Machine-learning estimates, not calculations

4H-SiC, Cu–Al defect pair (CuC–AlC)
functional: ML-predicted HSE06
association energy (Al<sub>C</sub><sup>0</sup> + Cu<sub>C</sub><sup>0</sup> → (Al<sub>C</sub>–Cu<sub>C</sub>)<sup>0</sup>, isolated defects minus complex): 1.37 eV